# Learned estimates of DFT results for materials that may not exist

Calculations on a (110)-oriented surface of cubic Sn2Tb2O7 (space group Fd-3m, cubic) with ML-r²SCAN (remark: 4f levels left out) yield an ionisation energy of 5.2 eV.

With ML-r2SCAN+rVV10, we obtain for a (001)-oriented surface of tetragonal SnC4O4 (space group P4/n, tetragonal) an ionisation energy of 6.1 eV.

Calculations on a (100)-oriented surface of monoclinic TmSrF5 (space group C2/c, monoclinic) with ML-r²SCAN (remark: 4f levels left out) yield an ionisation energy of 8.5 eV.

With ML-r²SCAN, we obtain for the (001) surface of Zn5Te4Se (space group I-4) an ionisation energy of 5.4 eV.

Calculations on a (011)-oriented surface of monoclinic MgH2Se2O8 (space group P2_1/c, monoclinic) with ML-GGA-PBEsol yield an ionisation energy of 8.3 eV.

Calculations on the (10-17) surface of NaCrS2 (space group R-3m) with ML-r2SCAN+D4 yield an ionisation energy of 4.6 eV.

Calculations on a (001)-oriented surface of orthorhombic Pb2CdCaO6 (space group Pnma, orthorhombic) with ML-r²SCAN yield an ionisation energy of 6.4 eV.

With ML-r2SCAN+U, we obtain for a (100)-oriented surface of monoclinic TiHo2Li6Ba2O10 (space group C2/c, monoclinic) (remark: 4f levels left out) an ionisation energy of 3.8 eV.

Calculations on a (010)-oriented surface of orthorhombic GaOCl (space group Pca2_1, orthorhombic) with ML-r2SCAN+rVV10 yield an ionisation energy of 8.3 eV.

With ML-r2SCAN+rVV10, we obtain for a (11-23)-oriented surface of rhombohedral PbC2O6 (space group R-3, rhombohedral) an ionisation energy of 7.6 eV.

Calculations on a (11-26)-oriented surface of rhombohedral Sc14AgNa6As7S14 (space group R-3, rhombohedral) with ML-r2SCAN+rVV10 yield an ionisation energy of 4.5 eV.

With ML-r²SCAN, we obtain for the (151) surface of Li5AlH8 (space group Cmmm) an ionisation energy of 5.2 eV.

Calculations on a (1-10)-oriented surface of triclinic Rh7BiBa8F40 (space group P-1, triclinic) with ML-r²SCAN yield an ionisation energy of 5.4 eV.

Calculations on a (213)-oriented surface of tetragonal Sc2Ba3P4 (space group I4_1/acd, tetragonal) with ML-r²SCAN yield an ionisation energy of 3.2 eV.

With ML-r²SCAN, we obtain for a (001)-oriented surface of triclinic SnTi3Sr4Si4O20 (space group P-1, triclinic) an ionisation energy of 6.3 eV.

With ML-r2SCAN+rVV10, we obtain for a (010)-oriented surface of orthorhombic InGdSe3 (space group Cmc2_1, orthorhombic) an ionisation energy of 6.4 eV.

With ML-r²SCAN, we obtain for the (011) surface of Hf6AgBiTeO16 (space group P-1) an ionisation energy of 5.9 eV.

Calculations on the (110) surface of NaLi5P2 (space group P4/mmm) with ML-r2SCAN+rVV10 yield an ionisation energy of 3.0 eV.

Calculations on the (100) surface of Zn3V2O8 (space group Cmce) with ML-r²SCAN yield an ionisation energy of 7.7 eV.

Calculations on a (111)-oriented surface of monoclinic H2Pb3IClO3 (space group C2/c, monoclinic) with ML-r²SCAN yield an ionisation energy of 5.8 eV.

With ML-r²SCAN, we obtain for the (114) surface of Ba5In4Te4O7 (space group Imm2) an ionisation energy of 4.4 eV.

Calculations on a (111)-oriented surface of cubic PbK2Br6 (space group Fm-3m, cubic) with ML-r2SCAN+rVV10 yield an ionisation energy of 6.9 eV.

With ML-r2SCAN+U, we obtain for the (101) surface of Cu2CdO4 (space group I41/a) an ionisation energy of 6.0 eV.

With ML-r²SCAN, we obtain for a (111)-oriented surface of orthorhombic WZrZnO6 (space group Pbcn, orthorhombic) an ionisation energy of 7.5 eV.

Calculations on the (111) surface of AgZnGaTe3 (space group C2221) with ML-r²SCAN yield an ionisation energy of 5.3 eV.

With ML-r²SCAN, we obtain for a (112)-oriented surface of monoclinic CoSeS2O8 (space group C2/m, monoclinic) an ionisation energy of 7.2 eV.

With ML-r²SCAN, we obtain for a (0001)-oriented surface of rhombohedral Al2BaO4 (space group R-3m, rhombohedral) an ionisation energy of 4.2 eV.

Calculations on a (0001)-oriented surface of rhombohedral Nb4ZnLi2O8 (space group R-3m, rhombohedral) with ML-r²SCAN yield an ionisation energy of 3.5 eV.

Calculations on a (20-25)-oriented surface of rhombohedral Pb3Zn3O6N2 (space group R-3m, rhombohedral) with ML-r²SCAN yield an ionisation energy of 5.1 eV.

With ML-r²SCAN, we obtain for a (010)-oriented surface of orthorhombic ScY3S6 (space group Pnnm, orthorhombic) an ionisation energy of 5.9 eV.

With ML-r²SCAN, we obtain for a (101)-oriented surface of tetragonal SbAsO4 (space group I4_1/a, tetragonal) an ionisation energy of 6.6 eV.

Calculations on a (110)-oriented surface of orthorhombic Mn2Co2CaO8 (space group Imm2, orthorhombic) with ML-r²SCAN yield an ionisation energy of 5.4 eV.